* melt-quenched amorphous SiHfON (23.2 at.% Si, 13.6 at.% Hf, 42.3 at.% O and 20.9 at.% N): ML-r2SCAN (remark: a learned potential made the glass) static dielectric constant 10.2
* Mg3Bi2Si6O18 (P6/mcc): ML-PBEsol bulk modulus K 113 GPa
* H3 N2 Na1 O3 Si2 (P-1, No. 2): ML-HSE06 high-frequency dielectric constant 2.50
* ZnHfO3 (Pnma), (001) surface: ML-r2SCAN E_vac − E_VBM 6.53 eV
* Au4 Br3 H1 (Cmm2, No. 35): ML-r²SCAN+rVV10 electron effective mass m* 0.52 m0
* Cu3 La7 Se12 (P1, No. 1): an ML model of an optimally tuned hybrid with spin-orbit coupling predicted bandgap energy 1.91 eV
* trigonal Pr2O2S (0001) with a trigonal MgBr2 (0001) overlayer, fit 4: ML-r²SCAN+rVV10 (remark: this method failed a lab check) work of separation per unit area 0.26 J m-2
* S3 Sb2 (R-3m, No. 166), one antimony and one sulfur atom with their lattice sites swapped, charge: 0: ML-r²SCAN+rVV10 swap energy ΔE_swap for two nearby atoms 1.85 eV